Estimates for ideal, clean interfaces

## P6/mmm LaZn5(11-21) on Pmmn Cu3Al(100)
ML-predicted r2SCAN+rVV10 results
work of separation: 2.79 J/m²

## HfH₂ (101) (I4/mmm)/TmAu (100) (Pm3̄m) junction
ML-predicted r2SCAN+rVV10 results
work of separation: 2.23 J/m²

## TiAl(101) on Ti-ended Ti3SiC2(0001) (312 MAX structure)
ML-predicted r2SCAN+rVV10 results
remark: this method has passed no lab check, and failed one on pairs that react
work of separation: 3.94 J/m²

## NaYS₂ (101̄4) (R3̄m)/CoCr₂O₄ (110) (Fd3̄m) junction
ML-predicted r2SCAN+rVV10 results
work of separation: 1.3 J/m²